Estimates, from a fitted model

Each compound, then its ML-estimated longitudinal speed of sound [m/s]
Cu₀.₁Ag₀.₉InTe₂ | 3211
RbNa8Ga3Sb6 | 3163
Mn₁.₀₇₁Ag₀.₀₂Zn₀.₀₀₉Te₀.₉₄Se₀.₀₆ | 3590
Ga₂Sb₄SiZn | 4318
Ag₂S₀.₉₇Se₀.₀₃ | 3097
Ag₅(PO₄)S | 3631
Al₀.₈₅Ga₀.₁₅ | 5864
Sr₃Al₂P₄ (C2/c) | 5385
HoGaCu | 4399
CaH₄SeO₆ (C2/c) | 4777
Ni₂NdPb₂ | 3394
Mg2Ge0.44Sn0.5335Si0.0165Bi0.01 (Fm-3m) | 5318
MgCd2Sb2 | 3297
Li₀.₂CdP₁.₈N₀.₂ | 4644
LuNi0.91Co0.09Sb | 4469
Zr1.12Ir0.392Cr0.588Sb0.9 | 4866